Surrogate-model predictions for materials that may not exist.

We ran ML-r2SCAN on a learned potential's paths on vanadium vacancy hopping in body-centered cubic vanadium (path: the easiest) and found that its migration energy is 0.5 eV.
When La3AlH5 (space group I4/mcm) is calculated with ML-r2SCAN meta-GGA, the K0 is 56 GPa.
When amorphous Ta39Y31Al30 oxynitride with 32% N is calculated with ML-r2SCAN+rVV10 (remark: a learned potential made the glass), the elastic modulus (E) is 129 GPa.
When amorphous ZnSiO3 on GaN is calculated with ML-r2SCAN with hybrid band edges (remark: a learned potential made the glass; this method failed a lab check), the barrier height for electrons going from GaN to ZnSiO3 is 1.9 eV.
We ran ML-r2SCAN meta-GGA on Co in dilute solid solution in hafnium (space group P63/mmc) and found that its solution enthalpy referenced to the pure solute element is 1.1 eV.
When the Mg2Ta24Cr6InPd5 (10-2) surface (space group C2) is calculated with ML-r2SCAN meta-GGA, the E_surf is 2.5 J m⁻².
When FeTa2O6F (space group Imma) is calculated with ML-r2SCAN+rVV10, the estimated band gap is 1.7 eV.
When C11H5Cl3O4 (space group P-1) is calculated with ML-r2SCAN+rVV10, the estimated band gap is 2.8 eV.
When La3AlSi4Ag4O16 (space group P-1) is calculated with ML-r2SCAN meta-GGA, the high-frequency dielectric constant is 3.6.
We ran ML-r2SCAN meta-GGA on In4C3 (space group I-43d) (calculated at 300 K) and found that its κ_lat without phonon-isotope scattering is 8 W/(m·K).
We ran ML-r2SCAN with HSE06's shift on melt-quenched amorphous Si0.62Ca0.32Zr0.06O1.68 (remark: a learned potential made the glass; this method failed a lab check) and found that its estimated Tauc optical gap is 6.0 eV.
We ran ML-r2SCAN meta-GGA on Lu4TiO8 (space group Cmc21) and found that its formation energy from the elements is -3.7 eV/atom.